The following values are all machine-learning estimates of the named functional's results, rather than calculations or measurements. Some random noise has been added.

Question: For a Ta interstitial defect next to a substitutional Mo impurity in α-Ge, what is the pair binding energy for neutral pair from neutral constituents (positive = bound) in ML-HSE06 hybrid DFT? Answer: 2.6 eV.
Result for the S interstitial trapped by a monovacancy with one Ge substituted in its first shell in diamond cubic Si (Fd-3m) (remark: all defects neutral), ML-HSE06 hybrid DFT level, binding energy of the added interstitial: 5.23 eV.
When a defect pair of Si-site P and interstitial H in zincblende Si₀.₅Ge₀.₅ (chemically ordered alloy) is treated with ML-HSE06 hybrid DFT, the association energy for neutral defects (positive = bound) is 0.7 eV.
For a system consisting of P on Si's site next to interstitial C in zinc-blende SiGe (F-43m, an ordered alloy), the ML-HSE06 hybrid DFT binding energy of the complex for neutral defects (positive means attraction) is 1.0 eV.
The predicted binding energy (positive if they attract) (between neutral defects) for the Sc$_{\mathrm{i}}$–Be$_{\mathrm{Ge}}$ center in zincblende GeSi (alloy with ordered site occupancy), using ML-HSE06 hybrid DFT, is about 2.28 eV.
We consider a strontium–nitrogen defect pair (Sr_Ge–Nᵢ) in zinc-blende Si₀.₅Ge₀.₅ (an ordered alloy), for which the ML-HSE06 hybrid DFT complex binding energy for neutral pair from neutral constituents (> 0 is attractive) is 2.38 eV.
Estimated full dissociation energy (cost of separating the cluster into a vacancy and individual dopants, all neutral) for the vacancy-dopant cluster Be3GeV in diamond cubic Si (Fd-3m) (ML-HSE06 hybrid DFT): 5.1 eV.
In this work, the binding energy of the complex (energy cost of separating the pair) for neutral pair from neutral constituents for a substitutional chromium impurity complexed with a substitutional molybdenum impurity in diamond cubic silicon at the ML-HSE06 hybrid DFT level is 1.6 eV.
The value we adopt for the ML-HSE06 hybrid DFT binding energy (positive if they attract) (between neutral defects) of Hf in an interstitial position complexed with a substitutional Sr impurity (Hf_{i}–Sr_{Ge}) in diamond-cubic germanium is about 2.2 eV.
Entry for a tantalum–zirconium defect pair (Ta_Ge–Zr_Ge) in Ge: ML-HSE06 hybrid DFT pair binding energy for neutral pair from neutral constituents (positive = bound) = 1.8 eV.
